Surrogate-model predictions

| crystal | functional | remark | work of separation W_sep [J m-2] |
|---|---|---|---|
| film of RuAl(110) [Pm3̄m] on Te₂SO₇(010) [Pmn2₁] | ML-r2SCAN+rVV10 | this method failed a lab check: work of separation | 0.53 |
| Pmmn Cu3Al(021) on C2/m Nb6C5(110) | ML-r2SCAN+rVV10 | - | 3.14 |
| film of Al(100) [Fm3̄m] on NbC(100) [Fm3̄m] | ML-r2SCAN+rVV10 | - | 1.69 |
| Pm-3n Nb3Te(110) on Cmcm CaAg(010) | ML-r2SCAN+rVV10 | - | 1.96 |
| K(110)/ZnTiO₃(0001) interface | ML-r2SCAN+rVV10 | this method failed a lab check: a work of adhesion's change between two substrates | 1.04 |
| film of Pd₃S(001) [Cmcm] on ScGe(111) [Cmcm] | ML-r2SCAN+rVV10 | - | 2.65 |
| film of HfMo₂(100) [Fd3̄m] on Ti₃Ge(110) [I4̄] | ML-r2SCAN+rVV10 | - | 4.05 |
| film of Ti₂InN(0001) [P6₃/mmc] on BaMg₂Sb₂(0001) [P3̄m1] | ML-r2SCAN+rVV10 | this method failed a lab check: work of separation | 2.17 |
| Cmcm CrB(010) on C2/c Ta2O5(100) | ML-r2SCAN+rVV10 | this method failed a lab check: work of separation | 2.93 |
| RuAl(110)/Li₃PO₄(110) interface | ML-r2SCAN+rVV10 | this method failed a lab check: a work of adhesion's change between two substrates | 0.53 |
| film of BaSiO₃(001) [P2₁2₁2₁] on CuScO₂(112̄0) [P6₃/mmc] | ML-r2SCAN+rVV10 | - | 1.27 |
| R-3m Bi(0001) on Pm-3m LaMg(110) | ML-r2SCAN+rVV10 | - | 1.22 |
| film of LaMg₂(111) [Fd3̄m] on MgPd(100) [Pm3̄m] | ML-r2SCAN+rVV10 | - | 3.11 |
| Fm-3m ZrC(100) on P6222 TaGe2(10-10) | ML-r2SCAN+rVV10 | - | 2.55 |
| Au(001)/corundum-type In₂O₃(0001) interface | ML-r2SCAN+rVV10 | this method failed a lab check: a work of adhesion's change between two substrates | 1.13 |
| film of BaNbO₃(110) [Pm3̄m] on TbTe(100) [Fm3̄m] | ML-r2SCAN+rVV10 | - | 0.97 |
| film of Ti₂N(210) [P4₂/mnm] on NbIr₃(111) [Pm3̄m] | ML-r2SCAN+rVV10 | - | 4.6 |
| film of BaTiO₃(100) [P4mm] on PbClF(001) [P4/nmm] | ML-r2SCAN+rVV10 | - | 0.79 |
| film of PtTe₂(0001) [P3̄m1] on Mn₂Au(001) [I4/mmm] | ML-r2SCAN+rVV10 | - | 1.62 |
| film of Co(111) [Fm3̄m] on Rh(110) [Fm3̄m] | ML-r2SCAN+rVV10 | - | 4.1 |
| film of Fe₄N(111) [Pm3̄m] on NbAs(101) [I4₁md] | ML-r2SCAN+rVV10 | - | 3.78 |
| Rh(001)/Ta-terminated ε-TaN-type TaN(0001) interface | ML-r2SCAN+rVV10 | this method has passed no lab check, and failed one on pairs that react | 6.75 |
| film of TmTl(111) [Pm3̄m] on NdMg₂(111) [Fd3̄m] | ML-r2SCAN+rVV10 | - | 1.92 |
| Pm-3m VIr3(111) on Pm-3m LaZn(110) | ML-r2SCAN+rVV10 | - | 3.58 |
| film of K(111) [Im3̄m] on WC(112̄0) [P6̄m2] | ML-r2SCAN+rVV10 | - | 1.29 |
| film of ZrTe₃(001) [P2₁/m] on YGe₃(010) [Cmcm] | ML-r2SCAN+rVV10 | - | 1.77 |
| film of TiSe₂(0001) [P3̄m1] on YB₂(112̄0) [P6/mmm] | ML-r2SCAN+rVV10 | - | 1.31 |
| film of CuRhO₂(101̄4) [R3̄m] on AgLaOS(001) [P4/nmm] | ML-r2SCAN+rVV10 | - | 1.09 |
| film of PdCoO₂(011̄2) [R3̄m] on BiO₂(111) [C2/c] | ML-r2SCAN+rVV10 | this method failed a lab check: work of separation | 1.87 |
| film of Ni₃B(010) [Pnma] on Ba₅Ta₄O₁₅(0001) [P3̄m1] | ML-r2SCAN+rVV10 | this method failed a lab check: work of separation | 1.21 |
| film of TaAs(103) [I4₁md] on Ca₄Bi₂O(001) [I4/mmm] | ML-r2SCAN+rVV10 | this method failed a lab check: work of separation | 0.77 |
| film of TaB(111) [Cmcm] on ScVO₄(101) [I4₁/amd] | ML-r2SCAN+rVV10 | this method failed a lab check: work of separation | 1.91 |